Estimates, from a fitted model

For each compound: ML-estimated band gap E_g [eV]; ML-estimated thermal conductivity [W m⁻¹ K⁻¹]; ML-estimated Debye characteristic temperature [kelvins]; ML-estimated volume modulus [gigapascals]
Sm₂Zr₀.₀₈Ti₁.₉₂O₇ = 3.5, 1.76, 523, 193
Al₀.₁₄In₀.₈₆Sb = 0.46, 4.61, 212, 48.5
Rh2Si3Se3 = 1.0, 13.0, 378, 130
Co1 P4 = 0.25, 19.3, 628, 138
Eu1 K1 Se4 Si1 = 1.4, 1.03, 170, 25.8
Li1 P1 Sr1 = 2.1, 3.54, 384, 46.4
Al1 Se8 Ta4 = 0.19, 1.73, 239, 92
GaN₀.₉₂Ti₀.₀₈ = 3.1, 27.2, 595, 190
OCS0.03Se0.97IrI0.04 = 1.9, 5.1, 178, 36.4
Ca1 Co1 O1 S1 = 1.7, 3.49, 335, 70
Ga₀.₀₆In₀.₉₄Sb = 0.23, 6.8, 208, 47.4
Gd2AlBiH2O7 = 4.0, 1.24, 381, 113
Ca0.95Sr0.05GeN2 = 3.7, 9.0, 504, 124
BiOBr₀.₀₆Cl₀.₉₄ = 3.3, 0.99, 199, 53
Ba3 Mg10 O17 = 4.7, 3.62, 519, 116
Cl1 Cu2 P1 [Pna2₁, no. 33] = 1.9, 1.33, 254, 58